Estimates from a network trained on simulations for possibly hypothetical materials (not calculations).

ML-r²SCAN, quasi-harmonic to first order run on Sc4B7Ge6 (Im-3m) finished: r2SCAN-calculated average linear thermal expansivity at T = 300 K = 11 ppm/°C
ML-PBEsol with spin–orbit coupling run on Hf3GePd16Au2 (C2/m, No. 12) finished: ρ(300 K) = 19 μΩ cm
ML-r²SCAN+rVV10 run on SiI4 (C2/c), (11-2) surface finished: E_surf = 0.1 J/m^2
ML-HSE06 run on K2ScO3 (Cmce, No. 64) finished: predicted band gap = 3.1 eV
an ML model of the study of a defect (r²SCAN, against HSE06's band edges) run on Sc2InAlTe6 (Pmn2_1, No. 31), hydrogen in an interstitial position (H_i) (remark: further charges may be stable) finished: mid-gap defect formation energy in the most favourable chemical-potential limit = 1.5 eV
ML-r²SCAN+rVV10 run on K4Rb9GdSiSe4S6 (P-1, No. 2) finished: valence-band hole effective mass = 11 m_0
ML-r²SCAN run on SrAg2TiSe4 (P312, No. 149) finished: shear elastic modulus = 12 GPa
ML-r²SCAN, quasi-harmonic to first order run on Th2ZrNbAs2 (Immm, No. 71) finished: r2SCAN-calculated average linear thermal expansivity at T = 300 K = 8 ppm/°C
ML-r²SCAN run on YTi2Co2 (I4/mmm, No. 139) finished: predicted band gap = 0.0 eV
ML-PBEsol run on Cu2SnHg9Te6Se6 (R-3m), (01-18) surface finished: electron work function = 4.9 eV
ML-HSE06 with spin–orbit coupling run on Ge/AlxGa1−xAs (x = 0.625) interface, coherently strained to (001)-oriented GaAs (remark: this method failed a lab check) finished: valence band offset ΔEv (positive if lower in Al0.625Ga0.375As) = 1.0 eV
ML-r²SCAN run on amorphous N47Fe43B10 (remark: a learned potential made the glass) finished: formation energy per atom (E_form) = -0.1 eV per atom
ML-HSE06 with spin–orbit coupling run on InAs/In0.375Al0.3125Ga0.3125As interface, coherently strained to (001)-oriented GaAs (remark: this method failed a lab check) finished: valence band offset ΔEv (positive if lower in In0.375Al0.3125Ga0.3125As) = 0.4 eV
ML-HSE06 run on BaLaCuS3 (Pnma, No. 62) finished: predicted band gap = 2.0 eV
ML-r²SCAN run on MnBeB4 (P6_3/mmc, No. 194) finished: Drude plasma frequency calculated with r2SCAN = 3.0 eV
ML-r²SCAN run on MoSnAl (P3212) finished: shear elastic modulus = 92 GPa
ML-r²SCAN run on (MgO)0.58(TeO2)0.42 glass (remark: a learned potential made the glass) finished: total dielectric constant (electronic + ionic) = 13
ML-LDA run on La6Y8ZnAg11Sn18 (Pmmn, No. 59) finished: shear elastic modulus = 40 GPa
ML-r²SCAN+rVV10 run on double-layer ZrF3 (remark: this method failed a lab check) finished: work of adhesion = 0.35 J/m^2
ML-r²SCAN+rVV10 run on Al69Sc11N20 glass (at.%, 2.383 g/cm3) (remark: a learned potential made the glass) finished: Young's modulus E = 129 GPa
ML-HSE06 run on Cu2ZnSnS4 (Pmn2_1, No. 31), substitutional magnesium impurity at the copper site (Mg_Cu) (remark: further charges may be stable) finished: ε(+1/0) − Ev = 1.2 eV
ML-HSE06 run on HfSnGe5SbIr2 (Pmn2_1, No. 31) finished: predicted band gap = 0.0 eV
ML-r²SCAN with HSE06 band edges run on CsHgAlSe3 (C2/c, No. 15), antisite cesium on the aluminum sublattice (Cs_Al) (remark: further charges may be stable) finished: ε(+1/0) − Ev = 0.6 eV
ML-r²SCAN+rVV10 run on Sr2ScAlS5 (Cmc2_1, No. 36) finished: shear elastic modulus = 30 GPa